A fitted model's guesses for possibly hypothetical materials.

With ML-r2SCAN, we obtain for Mg2Sc2SiAg2 [C2/m] an Im ε_inter at ħω = 5 eV of 5.96.